Estimates from a network trained on simulations for materials that may not exist (not calculations).

With ML-r2SCAN shifted to the HSE06 gap, we obtain for Cs2LiAlH6 in R-3m, no. 166 a long-wavelength birefringence of 0.0130.
Calculations on Cu2Ta2O7 in P-1, no. 2 with ML-r2SCAN shifted to the HSE06 gap yield a long-wavelength birefringence of 0.168.
Calculations on zinc metasilicate in Pmmn, no. 59 with ML-r2SCAN shifted to the HSE06 gap yield a long-wavelength birefringence of 0.036.
Calculations on MgInFeF6 in P312, no. 149 with ML-r2SCAN+U shifted to the HSE06 gap yield a long-wavelength birefringence of 0.0110.
With ML-r2SCAN shifted to the HSE06 gap, we obtain for CsGdP4O12 in P2_1, no. 4 a long-wavelength birefringence of 0.0094.
Calculations on PaHSe2 in R3m, no. 160 with ML-r2SCAN+rVV10 shifted to the HSE06 gap yield a long-wavelength birefringence of 0.250.
Calculations on LiAm2ClF10 in P21 with ML-r2SCAN shifted to the HSE06 gap yield a long-wavelength birefringence of 0.118.
Calculations on Be2Zn2SeS3 in I4/mcm, no. 140 with ML-r2SCAN shifted to the HSE06 gap yield a long-wavelength birefringence of 0.0206.